AuPd$_6$Mo [P4/mmm, No. 123] was studied in ML-r²SCAN, where its K$_0$ equals 195 GPa.
Within ML-r²SCAN, Au$_2$Zn$_3$Ba$_2$ [C2/m, No. 12] is found to have a K$_0$ of 45 GPa.
Within ML-r²SCAN, NbAg$_3$Se$_4$ [P-43m, No. 215] is found to have a K$_0$ of 20 GPa.
Fe$_3$BiO$_6$ [Pbcm, No. 57] was studied in ML-r2SCAN+U, where its K$_0$ equals 121 GPa.